Q: What does ML-HSE06+SOC give for the GaAs0.625P0.1875Sb0.1875/Al0.5Ga0.5P heterojunction, (001) orientation, at the in-plane lattice constant of GaAs (remark: this method failed a lab check)?
A: The electron barrier from the first layer into the second is -0.22 eV.

Task: estimate the ML-r2SCAN with hybrid band edges result for a-Si0.9Hf0.1O1.22N0.52 on GaN (remark: a learned potential made the glass; this method failed a lab check).
Answer: electron barrier 3.14 eV

Q: What does ML-r2SCAN with HSE06 band edges give for SiGe(110) contacted by Pd5In3 (remark: this method failed a lab check)?
A: The electron barrier is 0.75 eV.

Q: What does ML-r2SCAN+rVV10 with HSE06 band edges give for an Y_Hg center in MgHgTe2 in Cm, monoclinic (remark: further charges may be stable)?
A: The transition level above valence band (+1/0) is 1.37 eV.

Q: What does ML-r2SCAN give for Ca4Pd3Ge in Pmm2, orthorhombic?
A: The mean linear thermal expansion at 300 K is 15.8 ppm/K.

Task: estimate the ML-r2SCAN+rVV10 result for RbCdCl2F in P4/mmm, tetragonal (remark: without LO-TO splitting).
Answer: highest zone-center phonon frequency 378 cm-1

Q: What does ML-r2SCAN+rVV10 give for the interface between CuAu(101) and Ni2B(112) (remark: this method failed a lab check)?
A: The work of separation is 3.12 J/m².

Task: estimate the ML-r2SCAN+rVV10 result for VSO in C2/m.
Answer: predicted band gap 0.00 eV